Estimates for ideal, clean interfaces

R-3m Bi3Se4(0001) on Pnma NiSi(111) / ML-estimated r2SCAN+rVV10 / separation work 1.45 J/m^2
Cd(0001) on BaO-ended BaTiO3(001) (cubic perovskite structure) / ML-estimated r2SCAN+rVV10 (remark: this method failed a lab check: a work of adhesion's change between two substrates) / ideal work of separation (W_sep) 0.49 J/m^2